Machine-learning estimates for known or invented materials

When a film of Gd3NbO7 (100) (Cmcm) on Pb2ZrTiO6 (100) (I4mm) [perovskite (110)] is calculated with ML-r2SCAN+rVV10 (remark: this method failed a lab check), the work of separation is 1.8 J/m². We ran ML-r2SCAN+rVV10 on a film of V2O5 (001) (P2_1/m) on La2Zr2O7 (110) (Fd-3m) (remark: this method failed a lab check) and found that its work of separation is 0.4 J/m². When amorphous Si45Co45Zn10 oxynitride with 47% N is calculated with ML-r2SCAN with HSE06's shift (remark: a learned potential made the glass; this method failed a lab check), the predicted Tauc gap is 3.5 eV. When ScSb on AlP(110) is calculated with ML-r2SCAN meta-GGA, the interface energy is 0.6 J/m². We ran ML-r2SCAN+rVV10 on SrB2Se2S2 (space group Cccm) (at T = 300 K) and found that its isotopically pure lattice thermal conductivity is 5 W/(m K). When monolayer SnSe on ZrN(100) is calculated with ML-r2SCAN+rVV10, the unrelaxed work of separation is 1.3 J/m². We ran ML-HSE06 hybrid DFT on the (010) surface of SrK2NiF6 (space group P21/c) (from the bulk band edges) and found that its ionization potential is 7.9 eV. When a (110) slab of Ni4Zr5 (space group I4/mmm) is calculated with ML-r2SCAN meta-GGA, the work function is 3.8 eV.